Surrogate-model predictions

Formula; Theory; Remark; Work of separation [J/m²]
tetragonal Zr9S2(001) deposited on cubic MgPd(100); estimated r2SCAN+rVV10; -; 3.94
Mg(0001) in contact with Hf-terminated SrHfO3(010); estimated r2SCAN+rVV10; this method failed a lab check: a work of adhesion's change between two substrates; 0.81
Pm-3m NdZn(111) on Im-3m Li(111); estimated r2SCAN+rVV10; -; 1.68
orthorhombic IrGe(001) deposited on monoclinic Pd7Se2(10-1); estimated r2SCAN+rVV10; -; 3.01
Pnma SrH2(100) on Cmcm BaZnOS(011); estimated r2SCAN+rVV10; -; 0.82
I4/mmm TaNi2(001) on P-62m SrP(10-10); estimated r2SCAN+rVV10; this method failed a lab check: work of separation; 2.4
R-3m HgIn(11-20) on Pm-3m PrMg(100); estimated r2SCAN+rVV10; -; 2.2
hexagonal Tm(10-10) deposited on CsCl-type TmTl(110); estimated r2SCAN+rVV10; -; 2.09
cubic TaIr3(111) deposited on tetragonal TiSb2(112); estimated r2SCAN+rVV10; -; 3.23
Fm-3m BaSe(100) on Cmce P(010); estimated r2SCAN+rVV10; -; 0.41
perovskite YScO3(100) deposited on cubic KBr(110); estimated r2SCAN+rVV10; -; 0.56
cubic LaMg(110) deposited on cubic Mo3Si(110); estimated r2SCAN+rVV10; -; 2.98